Machine-learning estimates for materials that may not exist (not calculations)

| formula | symmetry | system | method | remark | result |
|---|---|---|---|---|---|
| Ca₈Rh₂Au | Cm | - | ML-DFT-PBEsol | - | intrinsic resistivity at 300 K 40.2 μΩ cm |
| amorphous Hf39Te44Se17 | - | - | ML-r²SCAN with HSE06's shift | a learned potential made the glass; this method failed a lab check | estimated E_g (Tauc) 1.78 eV |
| Cs₂B₁₂F₁₂·4H₂O | P1̄ | - | ML-DFT-r2SCAN | - | estimated E_g 4.59 eV |
| orthorhombic PbZrO₃(100) on a tetragonal CrO₂(100) substrate | - | - | ML-r²SCAN+rVV10 | this method failed a lab check | separation work 0.88 J m⁻² |
| PbSe | Pnma | V_Pb migration, ion charge: 2, path: the easiest | ML-r²SCAN+rVV10 on a learned potential's paths | - | migration energy barrier 0.97 eV |
| SrRu₂C₂ | Fddd | - | ML-r²SCAN, quasi-harmonic to first order | - | r²SCAN orientation-averaged coefficient of linear thermal expansion at 300 K 5.9 ×10⁻⁶ K⁻¹ |
| film of α-Al(110) on orthorhombic CsS(101) | - | - | ML-r²SCAN+rVV10 with HSE06 band edges | this method failed a lab check | barrier height Φ_Bn 1.22 eV |
| KTaO₃/CaTi₀.₇₅Ge₀.₂₅O₃ heterojunction grown on PbTiO₃(001) | - | - | an ML model of a dielectric-dependent hybrid + spin-orbit coupling | this method failed a lab check | CBO (CaTi₀.₇₅Ge₀.₂₅O₃ relative to KTaO₃) 0.30 eV |
| TiTa2O7 | P-1 | (001) surface | ML-r²SCAN+rVV10 | - | valence band maximum below the vacuum level 7.81 eV |
| GaSb/CdSe₀.₆₈₇₅Te₀.₃₁₂₅ heterojunction grown on Ge₀.₉₀₆₂₅Sn₀.₀₉₃₇₅(110) | - | - | ML-HSE06 + spin-orbit coupling | this method failed a lab check | CBO (CdSe₀.₆₈₇₅Te₀.₃₁₂₅ relative to GaSb) -0.54 eV |
| CdMgTi2O6 | Cmcm | - | ML-DFT-r2SCAN | - | G 56 GPa |
| HfTiZnO₅ | P2₁2₁2 | - | ML-r²SCANh | - | high-frequency dielectric constant ε_∞ 4.40 |
| 2L-ZrTeS | - | - | ML-r²SCAN+rVV10 | this method failed a lab check | interfacial work of separation 0.283 J m⁻² |
| Al with C in solid solution (650 K) | - | - | ML-DFT-r2SCAN | - | ΔG_seg at grain boundaries -0.47 eV |
| tetragonal ADA (NH₆AsO₄) | - | - | ML-DFT-r2SCAN | - | estimated E_g 5.00 eV |
| YLiGe | F-43m | - | ML-DFT-r2SCAN | - | estimated E_g 0.47 eV |